Machine-learning estimates, not calculations

ML-predicted hybrid DFT (HSE06) predicts that the Lu–Zn complex (Lu_In–Zn_In) in zinc-blende InP [F-43m] has a pairing energy (positive means attraction) for EF at the CBM of 0.01 eV. estimated hybrid DFT (HSE06) gives Te on O's site next to interstitial Co in rutile GeO2 [P42/mnm] a pairing energy (positive means attraction) for (Te_O-Co_i)• formed from Te_O× + Co_i• of 0.27 eV. ML-hybrid DFT (HSE06) predicts that interstitial C next to interstitial Cu in 4H-SiC [P63mc] has a pairing energy (positive means attraction) for EF at the VBM of -0.56 eV. surrogate hybrid DFT (HSE06) predicts that the N–Cr complex (N_O–Cr_i) in monoclinic HfO2 has a pairing energy (positive means attraction) for EF at midgap of 1.22 eV. ML-estimated hybrid DFT (HSE06) gives the Li–Ta complex (Li_Al–Ta_Al) in α-Al2O3 [R-3c] a pairing energy (positive means attraction) for (Li_Al-Ta_Al)• formed from Li_Al′ + Ta_Al•• of 1.42 eV. estimated hybrid DFT (HSE06) predicts that H_i diffusion in ordered crystalline ZnGaInO4 (1- charge state) has a migration barrier of 0.91 eV. ML-estimated DFT (r2SCAN) predicts that Co_i diffusion in bixbyite In2O3 (1+ charge state) has a migration barrier of 0.91 eV. ML-hybrid DFT (HSE06) gives Zn on Zr's site next to interstitial N in monoclinic ZrO2 [P21/c] a pairing energy (positive means attraction) for (Zn_Zr-N_i)′′′′ formed from Zn_Zr′′ + N_i′′ of -0.52 eV. ML-hybrid DFT (HSE06) predicts that the B–vacancy complex (B_Si–V_Si) in alpha-quartz SiO2 has a pairing energy (positive means attraction) for (B_Si-V_Si)′ formed from B_Si′ + V_Si× of 0.84 eV. ML-hybrid DFT (HSE06) predicts that the Be–Sr complex (Be_Zr–Sr_Hf) in ordered Hf0.5Zr0.5O2 [Pc] (ordered alloy phase) has a pairing energy (positive means attraction) for (Be_Zr-Sr_Hf)′ formed from Be_Zr′ + Sr_Hf× of 1.89 eV. ML-estimated hybrid DFT (HSE06) gives Sc on Zn's site next to interstitial Cl in wurtzite ZnO [P63mc] a pairing energy (positive means attraction) for neutral defects of -0.41 eV. estimated hybrid DFT (HSE06) gives a complex of Sr replacing Si and vanadium at an interstitial site in beta-Si3N4 (remark: shallow levels aren't counted) a (0/-1) defect level above the top of the valence band of 3.52 eV.